# Output of a DFT surrogate for materials that may not exist

Within ML-r2SCAN+rVV10, BeSn4Y2Cl12 (No. 2) is found to have a formation energy of -1.7 eV/atom.
Within ML-DFT-HSE06, the Ba_{Rb} defect in Rb2CaPuO6 (No. 225) (remark: further charges may be stable) is found to have a (+1/0) CTL above the VBM of 1.9 eV.
Within ML-r2SCAN+rVV10, amorphous germanium-silicon-selenium (41 at.% Ge, 14 at.% Si and 45 at.% Se) (remark: a learned potential made the glass) is found to have a dens. of 4.4 g cm⁻³.
a hexagonal close-packed Lu(10-10) contact to trigonal Ge2Sb2Te5(0001) was studied in ML-r2SCAN+rVV10 with HSE06 band edges (remark: this method failed a lab check), where its Schottky barrier to the conduction band equals 0.1 eV.